These calculated values have been blurred a little, so none is exact.

The approximate DFT (r2SCAN) data give the E(Ge site, 2nd Si0.5Ge0.5 atomic layer) − E(main interface site) for substitutional Sb on Ge or Si sites at the Si0.5Ge0.5/Ge(001) interface (sheet concentration of 1.55×10¹⁴ atoms/cm²) (remark: the alloy is an ordered stand-in) as 0.09 eV.
What does approximate hybrid DFT (HSE06) give for the (0/-) level's depth below the conduction band minimum of a Ca dopant on an In site in bixbyite diindium trioxide? 2.2 eV.
Applied to the La impurity in Ta at T = 650 K, approximate DFT (r2SCAN) gives the segregation free energy at grain boundaries (ΔF_seg) as -0.99 eV.
In the case of MoSSe on HfSSe, the CBM of MoSSe relative to HfSSe from approximate r2SCAN+rVV10 with HSE06 band edges is 0.9 eV.
Using approximate hybrid DFT (HSE06), we find that the binding energy of the complex (energy released on pairing) for neutral defects for the S–Sn complex (S_O–Sn_Si) in quartz (silicon(IV) oxide) (P3_221) is about 1.11 eV.
Here the work of adhesion W_ad for rigid separation for largely disordered Cd3Ca deposited on amorphous Al2O3, with 2 interfacial O atoms per nm² (remark: a learned potential made the glass) is given by approximate DFT (r2SCAN) as 2.6 J/m2.
